{"formula": "K6Bi2Br3Cl9", "sg": "Cmme, No. 67", "xc": "ML-r²SCAN+rVV10", "hole effective mass m_p* [m_e]": 3.2}
{"formula": "TlAl3(AsO3)4", "sg": "R32, No. 155", "xc": "ML-r²SCAN+rVV10, averaged at 300 K", "average hole effective mass [m_e]": 3}
{"formula": "La2In3Pb3F21", "sg": "I4/m, No. 87", "xc": "ML-r2SCAN", "hole effective mass m_p* [m_e]": 5}
{"formula": "K3BaLaBiF13", "sg": "P21/c", "xc": "ML-r2SCAN", "hole effective mass m_p* [m_e]": 22}
{"formula": "MnTi2O6", "sg": "Pnnm, No. 58", "xc": "ML-r2SCAN", "hole effective mass m_p* [m_e]": 2.3}
{"formula": "Rb8NaLi3Sc4Cl24", "sg": "R-3m", "xc": "ML-r²SCAN+rVV10", "hole effective mass m_p* [m_e]": 3.0}
{"formula": "KRbCeNpBr8", "sg": "P1", "xc": "ML-r²SCAN+U", "hole effective mass m_p* [m_e]": 40}
{"formula": "Na2La(CO3)(PO4)", "sg": "P21/m, No. 11", "xc": "ML-r2SCAN", "hole effective mass m_p* [m_e]": 8}
{"formula": "Ba4GaBi4B3S16", "sg": "P-1, No. 2", "xc": "ML-r²SCAN+rVV10", "hole effective mass m_p* [m_e]": 2.9}
{"formula": "Sc2ZrO5", "sg": "P21/c, No. 14", "xc": "ML-r2SCAN", "hole effective mass m_p* [m_e]": 2.9}
{"formula": "C5H11N2O5As", "sg": "P-1, No. 2", "xc": "ML-r²SCAN+rVV10", "hole effective mass m_p* [m_e]": 13}
{"formula": "BiSbTe3", "sg": "Pnma, No. 62", "xc": "ML-r²SCAN+rVV10", "hole effective mass m_p* [m_e]": 0.6}
{"formula": "ZnBe2N2", "sg": "Cmc21", "xc": "ML-r2SCAN", "hole effective mass m_p* [m_e]": 1.0}
{"formula": "CaTi4N6", "sg": "Cmcm, No. 63", "xc": "ML-r2SCAN", "hole effective mass m_p* [m_e]": 1.0}
{"formula": "K3LaNb6Mo3O27", "sg": "P213", "xc": "ML-r2SCAN", "hole effective mass m_p* [m_e]": 13}
{"formula": "NaAgNi2V2O8", "sg": "P-1, No. 2", "xc": "ML-r²SCAN+U", "hole effective mass m_p* [m_e]": 7}
{"formula": "Li8Ga4FeB3O16", "sg": "Cc", "xc": "ML-r2SCAN", "hole effective mass m_p* [m_e]": 13}
{"formula": "BiGaO3", "sg": "P1, No. 1", "xc": "ML-r2SCAN", "hole effective mass m_p* [m_e]": 2.1}
{"formula": "KTa3O8", "sg": "Pmmn, No. 59", "xc": "ML-r2SCAN", "hole effective mass m_p* [m_e]": 4}
{"formula": "YInTe3", "sg": "Cmc21, No. 36", "xc": "ML-r²SCAN+rVV10, without spin-orbit coupling, averaged at 300 K, over all directions", "average hole effective mass [m_e]": 0.5}
{"formula": "K2CuVSe2S2", "sg": "Cm, No. 8", "xc": "ML-r2SCAN", "hole effective mass m_p* [m_e]": 1.5}
{"formula": "Na2TiSn4O11", "sg": "I4/m, No. 87", "xc": "ML-r2SCAN", "hole effective mass m_p* [m_e]": 5}
{"formula": "SrLaBiSe4", "sg": "P1", "xc": "ML-r²SCAN+rVV10", "hole effective mass m_p* [m_e]": 0.8}
{"formula": "Ba4Mn2CuB2O12", "sg": "P3121, No. 152", "xc": "ML-r²SCAN+U", "hole effective mass m_p* [m_e]": 9}
{"formula": "MnPoMo8O25", "sg": "P1, No. 1", "xc": "ML-r²SCAN+U", "hole effective mass m_p* [m_e]": 4}
{"formula": "C10H6Br4O2P2", "sg": "P21, No. 4", "xc": "ML-r²SCAN+rVV10", "hole effective mass m_p* [m_e]": 5}
{"formula": "C10H12Cl2N2", "sg": "P21/c, No. 14", "xc": "ML-r²SCAN+rVV10", "hole effective mass m_p* [m_e]": 5}
{"formula": "AlGeTe3", "sg": "P-31m", "xc": "ML-r2SCAN", "hole effective mass m_p* [m_e]": 0.6}
{"formula": "Na2Sc4SeS8", "sg": "P21/c, No. 14", "xc": "ML-r²SCAN+rVV10", "hole effective mass m_p* [m_e]": 1.1}
{"formula": "KAcGe6SeS11", "sg": "Cm, No. 8", "xc": "ML-r²SCAN+rVV10", "hole effective mass m_p* [m_e]": 2.9}
{"formula": "Na3Li2P5O10F10", "sg": "Cm, No. 8", "xc": "ML-r2SCAN", "hole effective mass m_p* [m_e]": 16}
{"formula": "AgZnInSe3", "sg": "Cm, No. 8", "xc": "ML-r²SCAN+rVV10, without spin-orbit coupling, averaged at 300 K, over all directions", "average hole effective mass [m_e]": 0.6}